Machine-learning estimates, not calculations

| crystal | functional | remark | work of separation [J/m²] |
|---|---|---|---|
| film of Na₂HgO₂(001) [I4/mmm] on NaNO₃(101̄1) [R3̄c] | ML-predicted r2SCAN+rVV10 | - | 0.29 |
| film of InSe(0001) [P6̄m2] on AgBr(111) [Fm3̄m] | ML-predicted r2SCAN+rVV10 | - | 0.37 |
| film of LaPt₂(111) [Fd3̄m] on YMg(111) [Pm3̄m] | ML-predicted r2SCAN+rVV10 | - | 3.14 |
| film of RbTbS₂(101̄4) [R3̄m] on Mg₃Sb₂(101̄1) [P3̄m1] | ML-predicted r2SCAN+rVV10 | - | 0.7 |
| film of Mg₃NF₃(100) [Pm3̄m] on BiSe₂(100) [C2/m] | ML-predicted r2SCAN+rVV10 | - | 0.61 |
| film of Au(110) [Fm3̄m] on CuS₂(110) [Pa3̄] | ML-predicted r2SCAN+rVV10 | - | 1.3 |
| film of NbB(111) [Cmcm] on Pd(111) [Fm3̄m] | ML-predicted r2SCAN+rVV10 | - | 4.58 |
| film of Mo₃B₂(100) [P4/mbm] on GdNbO₄(110) [C2/c] | ML-predicted r2SCAN+rVV10 | this method failed a lab check: work of separation | 1.76 |
| film of HfO₂(100) [Pca2₁] on Ge₂As₂Te₅(0001) [P3̄m1] | ML-predicted r2SCAN+rVV10 | - | 0.43 |
| film of W(100) [Im3̄m] on LaP(100) [Fm3̄m] | ML-predicted r2SCAN+rVV10 | this method failed a lab check: work of separation | 2.74 |
| film of YAg(111) [Pm3̄m] on Mg₄Nb₂O₉(0001) [P3̄c1] | ML-predicted r2SCAN+rVV10 | this method failed a lab check: work of separation | 2.2 |
| Hf(0001) on top of Co-terminated CoSi(111) | ML-predicted r2SCAN+rVV10 | this method has passed no lab check, and failed one on pairs that react | 4.47 |